ML estimates for known or invented materials (not first-principles results):

Calculations on the Bi₄CrWO₁₂ (101) surface [C2, #5] (from the bulk band edges) with ML-r2SCAN+U yield an E_vac − E_VBM of 6.80 eV.